# Predictions of a model fitted to DFT for real and hypothetical materials (not simulated directly)

At the ML-r2SCAN with HSE06 band edges level, N_{O} in scandium pyrogermanate in P21/c (remark: further charges may be stable) shows a (+/0) charge transition level above the VBM of 1.8 eV. According to ML-r2SCAN+rVV10, rhombohedral Th3N4(0001) covered by tetragonal FePt(101) (remark: this method failed a lab check) has a work of separation per unit area of 2.1 J/m^2. At the ML model of the study of adsorption in HSE06 (starting from r2SCAN's structures) level, the (01-15) Sr2Pd5Au12 surface in R-3m shows a H adsorption energy (HSE06) of -0.5 eV. According to ML-r2SCAN+rVV10, Co3Sn2Au7Se12 in P-1 has a ħω_p of 0.8 eV. According to ML-r2SCAN with HSE06 band edges, YSe on Si(111), with segregated Sb (remark: this method failed a lab check) has an E_c − E_F at the interface of 0.4 eV. According to ML-HSE06, Mg2FeNb2O8 in C2/c has a predicted VBM–CBM gap of 2.6 eV. At the ML-r2SCAN level, a neutral O vacancy in Sc2Se2O7 in Fd-3m (O-rich) shows an energy of formation of 2.0 eV. According to ML-r2SCAN+rVV10, AlGeTe in Cm (at 300 K) has an isotopically pure lattice thermal conductivity of 14 W/m-K. At the ML-r2SCAN level, the (112) Ba6SeS4 surface in Cmcm shows an E_vac − E_F of 2.0 eV. At the ML-r2SCAN+rVV10 level, BaSrCuGe in R3m shows a G-modulus of 9 GPa. At the ML-r2SCAN level, amorphous Si40Hf39Ti21 oxide (remark: a learned potential made the glass) shows a dielectric constant κ (static) of 11. According to ML-r2SCAN, the (010) thallium uranate surface in Cmce has a valence band maximum below the vacuum level of 5.2 eV.